Surrogate-model predictions

Task: estimate the ML-estimated DFT-HSE06 result for F on O's site next to Si on Zn's site in wurtzite ZnO (P63mc).
Answer: complex binding energy (> 0 is attractive) for (F_O–Si_Zn)⁺³ from F_O⁺¹ + Si_Zn⁺² -1.35 eV

Task: estimate the ML-DFT-HSE06 result for Hf on Ga's site next to Y on Ga's site in wurtzite GaN (P63mc).
Answer: complex binding energy (> 0 is attractive) for n-type limit, EF = Ec 0.07 eV